Crystal; Theory; Free energy of segregation to grain boundaries [eV]
aluminum containing dissolved tin at 700 kelvin; ML-r2SCAN meta-GGA; -0.7